Formula, Symmetry, System, Functional, Remark, Result
C16H14ZnN6Se4, P-1, -, ML-r2SCAN+rVV10 and HSE06, -, high-frequency dielectric constant 3.4
CuF2, P2_1/c, -, ML-PBEsol+U, without LO-TO splitting, ω_max(Γ) 525 cm-1
Si0.3125Ge0.6875/MgSe on Ge(110), -, -, ML-HSE06+SOC, this method failed a lab check, Ev(Si0.3125Ge0.6875) - Ev(MgSe) 2.1 eV
NASICON-type CaO24P6Ti4, -, "Ca–Ti antisite pair, charge: 0", ML-r2SCAN meta-GGA, -, site-exchange energy for two neighboring atoms 4.3 eV